Surrogate-model predictions

A copper interstitial defect paired with a copper interstitial defect (Cu_{i}–Cu_{i}) in baddeleyite-type hafnium oxide was studied in ML-estimated HSE, where its complex binding energy for Cu_{i}[2+] + Cu_{i}[2+] ⇌ (Cu_{i}–Cu_{i})[4+] (energy released on pairing) equals -0.65 eV.
A hydrogen interstitial defect paired with a vanadium interstitial defect in 4H-silicon carbide in P6_3mc was studied in estimated HSE (remark: shallow levels aren't counted), where its (0/+) level relative to the valence band maximum equals 2.09 eV.